Rough figures, taken from calculations and perturbed at random.

Within approximate HSE06, the complex binding energy for neutral pair from neutral constituents (energy cost of separating the pair) for oxygen at the carbon position neighboring nitrogen at the carbon position (O_C–N_C) in 4H-SiC (P6₃mc, No. 186) comes to about 0.35 eV.
For the shift in the Schottky barrier for electrons of interstitial B in an amorphous Ti₀.₅₀(Si,Ge)0.50 contact film on Si₀.₅Ge₀.₅ (site 1, 2 Ti and 1 Ge neighbors, sample 2), approximate r2SCAN (VASP, relaxed) yields 0.10 eV.
For a system consisting of wide sample 10 of the Si/amorphous Ti₀.₅₀Si₀.₅₀ interface with C in place of Si at site 1 of layer 1 (surrounded by 1 Ti and 4 Si), the approximate r2SCAN (VASP, relaxed, cutoff ev: 520, force limit: 0.015) E_seg (bulk → site) is about -0.6 eV.
Note that the approximate r2SCAN (0/1−) thermodynamic transition level above the valence band edge for magnesium at the indium position neighboring aluminum at the indium position (Mg_In–Al_In) in bixbyite In₂O₃ (Ia3̄, No. 206) is about 0.22 eV.
For Cu₂ZnSiTe₄ (110) (I4̄2m)/Si₂CN₄ (100) (Aea2), approximate r2SCAN+rVV10 with HSE06 band edges gives the Ec(Cu₂ZnSiTe₄) - Ec(Si₂CN₄) as about -2.58 eV.
Going by approximate r2SCAN, the impurity segregation energy (interface minus bulk In₀.₅Ga₀.₅As) for Be_Ga or Be_In at the In₀.₅Ga₀.₅As/InP(001) interface (at a coverage of 0.72 × 10¹⁴ atoms cm⁻²) should be about 0.0 eV.
The approximate r2SCAN+rVV10 with HSE06 band edges result for the Ev(Mo₀.₅W₀.₅Se₂) - Ev(WSeTe) of the 2D heterostructure WSeTe/Mo₀.₅W₀.₅Se₂ (remark: this method failed a lab check: barrier for holes) is about -0.72 eV.
Entry for tantalum at the zirconium position neighboring silicon at the zirconium position (Ta_Zr–Si_Zr) in m-ZrO₂: approximate HSE06 complex binding energy for Si_Zr′ + Ta_Zr× ⇌ (Si_Zr–Ta_Zr)′ (energy cost of separating the pair) = about 0.04 eV.
According to approximate r2SCAN, the dopant segregation energy (interface minus Si bulk) for substitutional Te on Ge or Si sites at the Si₀.₅Ge₀.₅/Si(001) interface (at a coverage of 0.84 × 10¹⁴ atoms cm⁻²) (remark: the alloy is an ordered stand-in) equals 0.0 eV.
We report the approximate r2SCAN minimum segregation energy for calcium in rhodium at 800 K as about -1.75 eV.
The approximate r2SCAN impurity segregation energy (interface minus bulk GaN) for P incorporated on the N sublattice at the Al₀.₂₅Ga₀.₇₅N-on-GaN(0001) interface (at a coverage of 2.85 × 10¹⁴ atoms cm⁻²) is -0.05 eV.
Note on substitutional silicon neighboring substitutional silicon (Si_C–Si_C) in diamond (C): complex binding energy for Fermi level at the valence band maximum (energy cost of separating the pair) with approximate HSE06 is about -2.74 eV.
Turning to Cu3Au(111) on V-ended VB2(0001) (aluminium diboride structure), the approximate r2SCAN+rVV10 work of separation amounts to about 3.63 J m⁻².
With the approximate r2SCAN+rVV10 with HSE06 band edges functional, the Ev(Ag₄SiO₄) - Ev(SrMg₂N₂) for Ag₄SiO₄ (111) (P4₂/n)/SrMg₂N₂ (101̄1) (P3̄m1) works out to about -0.19 eV.
Approximate r2SCAN predicts the GB segregation energy E_seg per defect for a Σ3(112) grain boundary in W with S for its roomy atom, in a 4-fold cell to be -0.01 eV.
For reference, the approximate r2SCAN energy of the interstitial configuration at the interface, measured from the primary interface site for interstitial chlorine at the interface of GaAs grown on (110)-oriented germanium (at a coverage of 1.46 × 10¹⁴ atoms cm⁻²) is 0.0 eV.
Evaluating the Ec(In₀.₆₈₇₅Al₀.₃₁₂₅As) - Ec(GaP₀.₂₅Sb₀.₇₅) for the GaP₀.₂₅Sb₀.₇₅/In₀.₆₈₇₅Al₀.₃₁₂₅As heterojunction, (001) orientation, at the in-plane lattice constant of InP with approximate HSE06 with spin–orbit coupling gives about -0.48 eV.
This section concerns tellurium at the phosphorus position neighboring tellurium at the phosphorus position (Te_P–Te_P) in GaP (remark: the host may rearrange around Te_P–Te_P(0)), whose complex binding energy for neutral pair from neutral constituents (energy cost of separating the pair) in approximate HSE06 is about 0.5 eV.
